# Properties predicted by machine learning for real and hypothetical materials (not first-principles results)

Compound & Space group & Method & Mean electron effective mass [electron masses] \\
\hline
nickel hafnium oxide (NiHf$_{2}$O$_{6}$) & P4$_{2}$/mnm & ML-r2SCAN+U & 1.59 \\
La4NS3Cl3 & P63mc & ML-r²SCAN & 5.1 \\
WTeSe & R3m & ML-r2SCAN+rVV10 & 0.54 \\
hafnium cobalt indium antimonide (Hf$_{2}$Co$_{2}$InSb) & Pm & ML-r²SCAN & 2.19 \\
IrNaH$_{2}$Cl$_{8}$ & P$\bar{1}$ & ML-r2SCAN+rVV10 & 10.0 \\
gadolinium scandium gallium oxide (Gd$_{24}$ScGa$_{7}$O$_{48}$) & Cm & ML-r²SCAN & 0.58 \\
SiSb$_{12}$Te$_{9}$S$_{10}$ & Cm & ML-r2SCAN+rVV10 & 0.28 \\
C$_{23}$H$_{30}$O$_{9}$ & P1 & ML-r2SCAN+rVV10 & 12.5 \\
calcium scandium tungsten oxide (Ca$_{4}$Sc$_{6}$WO$_{16}$) & I$\bar{4}$3m & ML-r²SCAN & 2.53 \\
W$_{2}$Mg$_{2}$Na$_{7}$KO$_{12}$ & C2 & ML-r²SCAN & 4.1 \\
ZnCaBP$_{2}$O$_{9}$ & P2$_{1}$3 & ML-r²SCAN & 7.9 \\
strontium manganese oxide (Sr$_{26}$MnO$_{27}$) & Fm$\bar{3}$m & ML-r²SCAN & 0.60 \\
sodium lithium molybdenum oxide (Na$_{2}$Li$_{2}$MoO$_{6}$) & P$\bar{3}$1m & ML-r²SCAN & 2.9 \\
silver mercury hafnium sulfide (Ag$_{4}$HgHf$_{2}$S$_{7}$) & Pnc2 & ML-r²SCAN & 0.59 \\
magnesium vanadium chloride (MgV$_{2}$Cl$_{6}$) & C2/m & ML-r2SCAN+rVV10 & 4.2 \\
Mo$_{4}$SBrCl$_{10}$ & Cmce & ML-r2SCAN+U+rVV10 & 12.0 \\